Estimates from a network trained on simulations for known or invented materials:

La3AuO6 [#2], temperature: 300 K by ML-r2SCAN → kL (no isotope scattering) 5.2 W m⁻¹ K⁻¹
SrCr(CO3)2 [#148], temperature: 300 K by ML-r²SCAN+U → kL (no isotope scattering) 3.03 W m⁻¹ K⁻¹
CsC3ON3 [P21/c], temperature: 300 by ML-r2SCAN → isotopically pure average lattice thermal conductivity at room temperature (r2SCAN, BTE) 0.74 W m⁻¹ K⁻¹
Th2HfTe6 [#148], temperature: 300 by ML-r2SCAN → isotopically pure average lattice thermal conductivity at room temperature (r2SCAN, BTE) 1.82 W m⁻¹ K⁻¹
Ge3MoO9 [#1], temperature: 300 K by ML-r2SCAN → kL (no isotope scattering) 3.06 W m⁻¹ K⁻¹
KGaTe2 [#87], temperature: 300 by ML-r2SCAN → isotopically pure average lattice thermal conductivity at room temperature (r2SCAN, BTE) 0.80 W m⁻¹ K⁻¹
Pr2GeO5 [#14], temperature: 300 K by ML-r2SCAN → kL (no isotope scattering) 2.77 W m⁻¹ K⁻¹
Ca2YRuO6 [#148], temperature: 300 K by ML-r2SCAN → kL (no isotope scattering) 3.5 W m⁻¹ K⁻¹
Cr(SeO3)F [#2], temperature: 300 K by ML-r²SCAN+U → kL (no isotope scattering) 8.9 W m⁻¹ K⁻¹
RaRuIrO6 [#149], temperature: 300 K by ML-r2SCAN → kL (no isotope scattering) 5.0 W m⁻¹ K⁻¹
MgBeTe2 [#122], temperature: 300 K by ML-r²SCAN+rVV10 → kL (no isotope scattering) 17.0 W m⁻¹ K⁻¹
Ta2O5 [C2/m], at 300 K by ML-r2SCAN → kL (no isotope scattering) 10.5 W m⁻¹ K⁻¹
SrMoO3 [P4/mmm], at 300 K by ML-r²SCAN+U → kL (no isotope scattering) 7.1 W m⁻¹ K⁻¹
Al4RuO8 [#4] by ML-r2SCAN → isotopically pure average lattice thermal conductivity at room temperature (r2SCAN, BTE) 17.5 W m⁻¹ K⁻¹
CaMoO4 [Cmcm], at 300 K by ML-r2SCAN → kL (no isotope scattering) 5.0 W m⁻¹ K⁻¹
K2TiO3 [#2] by ML-r2SCAN → isotopically pure average lattice thermal conductivity at room temperature (r2SCAN, BTE) 1.67 W m⁻¹ K⁻¹
SrScO(BO3) [Pnma], temperature: 300 by ML-r2SCAN → isotopically pure average lattice thermal conductivity at room temperature (r2SCAN, BTE) 3.03 W m⁻¹ K⁻¹
BaMg2Ga2N4 [#8], temperature: 300 K by ML-r2SCAN → kL (no isotope scattering) 9.5 W m⁻¹ K⁻¹
SrAlPO5 [#152], temperature: 300 K by ML-r2SCAN → kL (no isotope scattering) 2.05 W m⁻¹ K⁻¹
RbHClF [#46], temperature: 300 K by ML-r2SCAN → kL (no isotope scattering) 0.87 W m⁻¹ K⁻¹
Fe8SiO14 [Pmc21] by ML-r²SCAN+rVV10 → isotopically pure average lattice thermal conductivity at room temperature (r2SCAN, BTE) 4.7 W m⁻¹ K⁻¹
In2Nb4O11 [R-3c], at 300 K by ML-r2SCAN → kL (no isotope scattering) 1.23 W m⁻¹ K⁻¹
In4B6O15 [#146], temperature: 300 K by ML-r2SCAN → kL (no isotope scattering) 4.5 W m⁻¹ K⁻¹
Ca6AsPN2 [#221], temperature: 300 K by ML-r2SCAN → kL (no isotope scattering) 3.18 W m⁻¹ K⁻¹